formula, method, remark, work of separation [J/m²]
"SnSe(111) (Cmcm)/cubic BeS(100) stack, lattice match 2", ML-r2SCAN+rVV10, this method failed a lab check, 0.7
rhombohedral PtTe(0001)/orthorhombic CsO(011) stack, ML-r2SCAN+rVV10, this method failed a lab check, 0.4
Fm-3m CeO2(111) on Fm-3m TiN(100), ML-r2SCAN+rVV10, this method failed a lab check, 1.8
"orthorhombic PdS2(001)/fcc Cu(100) stack, lattice match 2", ML-r2SCAN+rVV10, this method failed a lab check, 1.4
Pm-3m PrHg(110) on P63/mmc PdTe(10-10), ML-r2SCAN+rVV10, this method failed a lab check, 2.0
orthorhombic TlF(100)/rhombohedral Sb2Te3(0001) stack, ML-r2SCAN+rVV10, this method failed a lab check, 0.3
cubic V3Sn(111)/tetragonal TeO2(110) stack, ML-r2SCAN+rVV10, this method failed a lab check, 4.6
"face-centered cubic Au(111)/tetragonal Nb21S8(110) stack, lattice match 2", ML-r2SCAN+rVV10, this method failed a lab check, 3.5
tetragonal CoGa3(001)/cubic Fe(100) stack, ML-r2SCAN+rVV10, this method failed a lab check, 3.8
tetragonal PbClF(001)/tetragonal CuInSe2(101) stack, ML-r2SCAN+rVV10, this method failed a lab check, 0.3
tetragonal TaAs(101)/stannite-type Ag2ZnSnS4(001) stack, ML-r2SCAN+rVV10, this method failed a lab check, 1.4
cubic Mg2Sn(111)/cubic CaF2(110) stack, ML-r2SCAN+rVV10, this method failed a lab check, 0.8
"Fm-3m Ni(111) on P-3m1 La2O2S(01-11), fit 2", ML-r2SCAN+rVV10, this method failed a lab check, 1.4
hexagonal MoTe2(0001)/cubic CsAu(110) stack, ML-r2SCAN+rVV10, this method failed a lab check, 0.3
tetragonal Sn(110)/trirutile MgSb2O6(001) stack, ML-r2SCAN+rVV10, this method failed a lab check, 2.1
hexagonal LaGa2(10-12)/hexagonal Si3N4(10-10) stack, ML-r2SCAN+rVV10, this method failed a lab check, 2.7
"P6/mmm YCu5(10-10) on Pnma TiB(001), fit 2", ML-r2SCAN+rVV10, this method failed a lab check, 3.6
cubic YMg(100)/monoclinic Ni3Sn4(100) stack, ML-r2SCAN+rVV10, this method failed a lab check, 3.3
orthorhombic Sn2S3(001)/face-centered cubic Pt(100) stack, ML-r2SCAN+rVV10, this method failed a lab check, 2.0
hexagonal LiO(0001)/hexagonal ScB2(11-20) stack, ML-r2SCAN+rVV10, this method failed a lab check, 5.1
Pnma SrZrO3(010) on Fd-3m CoAl2O4(111), ML-r2SCAN+rVV10, this method failed a lab check, 2.0
"Cmc21 MoP2(111) on Fm-3m LiI(100), fit 2", ML-r2SCAN+rVV10, this method failed a lab check, 0.4
"P21/m ZrS3(001) on F-43m TiNiSn(110), fit 3", ML-r2SCAN+rVV10, this method failed a lab check, 1.7
P42/mnm TaO2(110) on Pm-3m ScPt(111), ML-r2SCAN+rVV10, this method failed a lab check, 2.2